Learned estimates of DFT results for possibly hypothetical materials

Calculations on B1 Be1 Li3 O4 in Cc with ML-DFT-r2SCAN yield a high-frequency relative permittivity of 2.71.
Calculations on Pnma YFeO3(110) on Pmc21 ScAlN2(010) [wurtzite (10-10)] with ML-r2SCAN+rVV10 with HSE06 band edges yield a ΔE_v (YFeO₃ relative to ScAlN₂) of -1.28 eV.
Calculations on Ag1 O2 Pd1 in Pmna with ML-DFT-r2SCAN yield an effective mass of holes of 1.58 m_e.
Calculations on amorphous W67Hf17Pb16 with ML-DFT-r2SCAN (remark: a learned potential made the glass) yield a density of 15.55 g/cc.
With ML-DFT-r2SCAN, we obtain for C1 O7 Ta2 in I4/mcm a shear modulus of 84 GPa.
Calculations on substitutional Rb on the Ba site in Ba1 S3 Sn1 in Pnma (in the growth that favours it most) with ML-r2SCAN+rVV10 with HSE06 band edges (remark: further charges may be stable) yield a formation energy (E_F = E_g/2) of 0.54 eV.
With ML-DFT-r2SCAN, we obtain for a neutral vacant Ba site in Al1 As2 Ba2 Li2 P1 in R3 (Ba-rich) a defect formation enthalpy ΔH_f of 4.78 eV.
With ML-r2SCAN+rVV10, we obtain for tetragonal MoO₂(100) deposited on cubic NaF(100) (remark: this method failed a lab check) a W_sep of 0.23 J/m².
With ML-DFT-r2SCAN, we obtain for Ge1 Mg1 Se3 in Cmc2₁ a ΔH_f of -0.73 eV atom⁻¹.
Calculations on glassy titanium phosphorus barium oxide (Ti₀.₆₆P₀.₂₉Ba₀.₀₅O₂.₀₉₅) with ML-DFT-r2SCAN (remark: a learned potential made the glass) yield a static relative permittivity of 17.1.
With ML-DFT-r2SCAN, we obtain for amorphous Al92Zr8 oxynitride with 23% N (remark: a learned potential made the glass) a static relative permittivity of 10.2.
With ML-r2SCAN+rVV10 with HSE06 band edges, we obtain for the Bi(0001)/single-layer GeSe junction (remark: this method failed a lab check) an n-type Schottky barrier of 0.96 eV.